Estimated by a model fitted to DFT

According to surrogate r2SCAN+rVV10, the BaMoO3(110)/YScO3(100) interface (remark: this method failed a lab check: work of separation) has a work of separation of 2.76 J m⁻².
At the surrogate r2SCAN+rVV10 level, the TiSi(001)/Ti5Si3(0001) interface shows a work of separation of 3.55 J m⁻².
At the surrogate r2SCAN+rVV10 level, the Nb5N6(0001)/AlTi4N3(0001) interface shows a work of separation of 2.39 J m⁻².
At the surrogate r2SCAN+rVV10 level, the CuAu(101)/ZrAl3(001) interface shows a work of separation of 2.98 J m⁻².
At the surrogate r2SCAN+rVV10 level, the Pt2Si(100)/cubic CuI(100) interface (remark: this method failed a lab check: work of separation) shows a work of separation of 1.08 J m⁻².
At the surrogate r2SCAN+rVV10 level, Im-3m Li(100) on P43212 Y2Ge2O7(001) (remark: this method failed a lab check: work of separation) shows a work of separation of 1.23 J m⁻².
According to surrogate r2SCAN+rVV10, the Pt2Te3(0001)/Ba3P4(010) interface (remark: this method failed a lab check: work of separation) has a work of separation of 0.5 J m⁻².
At the surrogate r2SCAN+rVV10 level, the Nb4AlC3(0001)/YCo5(11-21) interface shows a work of separation of 4.28 J m⁻².
At the surrogate r2SCAN+rVV10 level, the Cr3C(001)/Tl(10-11) interface shows a work of separation of 2.03 J m⁻².
According to surrogate r2SCAN+rVV10, the KAgO(101)/RuAl2(111) interface has a work of separation of 1.38 J m⁻².
At the surrogate r2SCAN+rVV10 level, the ScAl3(100)/cubic ZrO2(110) interface (remark: this method failed a lab check: work of separation) shows a work of separation of 1.39 J m⁻².
According to surrogate r2SCAN+rVV10, the tetragonal MoO2(001)/SrY2O4(001) interface (remark: this method failed a lab check: work of separation) has a work of separation of 1.9 J m⁻².
At the surrogate r2SCAN+rVV10 level, the Co2MnSn(110)/Au(111) interface shows a work of separation of 2.57 J m⁻².
According to surrogate r2SCAN+rVV10, the Nb3Sn(111)/ZrTe(10-11) interface has a work of separation of 2.63 J m⁻².
According to surrogate r2SCAN+rVV10, the HfW2(100)/TmIn3(100) interface has a work of separation of 3.56 J m⁻².
According to surrogate r2SCAN+rVV10, the CoSn(10-10)/Ir(110) interface has a work of separation of 4.19 J m⁻².
According to surrogate r2SCAN+rVV10, the hexagonal BN(0001)/B2O3(01-11) interface has a work of separation of 0.29 J m⁻².
At the surrogate r2SCAN+rVV10 level, Fm-3m Pd(100) on Fd-3m Ge(110) (remark: this method failed a lab check: work of separation) shows a work of separation of 3.9 J m⁻².
At the surrogate r2SCAN+rVV10 level, Fm-3m Au(110) on Fm-3m CrN(100) (remark: this method failed a lab check: work of separation) shows a work of separation of 1.59 J m⁻².
According to surrogate r2SCAN+rVV10, the SrNbO3(100)/ScPd3(110) interface has a work of separation of 2.82 J m⁻².
At the surrogate r2SCAN+rVV10 level, the NbPd3(112)/Ti3Al(0001) interface shows a work of separation of 4.66 J m⁻².
According to surrogate r2SCAN+rVV10, R-3m B13C2(0001) on R-3m KLaTe2(0001) (remark: this method failed a lab check: work of separation) has a work of separation of 0.4 J m⁻².
At the surrogate r2SCAN+rVV10 level, P6/mmm VB2(10-12) on Cmc21 Sr2Nb2O7(010) (remark: this method failed a lab check: work of separation) shows a work of separation of 1.69 J m⁻².
At the surrogate r2SCAN+rVV10 level, R-3m KErTe2(10-14) on Pnma Ca2Si(100) shows a work of separation of 0.87 J m⁻².
According to surrogate r2SCAN+rVV10, the SiO2(100) (P43212)/Ge4As2Te7(0001) interface has a work of separation of 0.76 J m⁻².
According to surrogate r2SCAN+rVV10, the MoP(10-11)/Cr3Si(110) interface has a work of separation of 5.17 J m⁻².
According to surrogate r2SCAN+rVV10, the Au(001)/CuAl2-type Ni2B(101) interface (remark: this method has passed no lab check, and failed one on pairs that react) has a work of separation of 3.03 J m⁻².
At the surrogate r2SCAN+rVV10 level, the MnGa(001)/Sr3Ti2O7(001) interface (remark: this method failed a lab check: work of separation) shows a work of separation of 1.41 J m⁻².
According to surrogate r2SCAN+rVV10, the PtF4(010)/SrAl4O7(100) interface has a work of separation of 1.16 J m⁻².
According to surrogate r2SCAN+rVV10, the WC(10-10)/CuScO2(10-10) interface (remark: this method failed a lab check: work of separation) has a work of separation of 0.95 J m⁻².
At the surrogate r2SCAN+rVV10 level, the Ba2CaWO6(001)/ScNiBi(100) interface shows a work of separation of 1.62 J m⁻².
At the surrogate r2SCAN+rVV10 level, the SrAl4O7(110)/GdTaO4(010) interface shows a work of separation of 1.64 J m⁻².